Crystal & Space group & Case & Theory & Remark & Result \\
\hline
Zr$_2$MgSi$_2$ & P4/mbm & - & ML-r2SCAN & - & bulk modulus of elasticity 119 GPa \\
Cu$_5$Te$_2$F & P-3m1 & - & ML-r2SCAN+rVV10 & - & magnetisation μ$_{0M}$ 0.01 T \\
Cs4As2Se5 & Cm & - & ML-HSE06 & - & bandgap calculated with spin–orbit coupling (SOC) 2.4 eV \\
Sn$_2$Ba$_3$ & P4$_3$2$_1$2 & Sb$_\text{Sn}$ & ML-HSE06 & further charges may be stable & donor level (1+/0) below E$_c$ 0.0 eV \\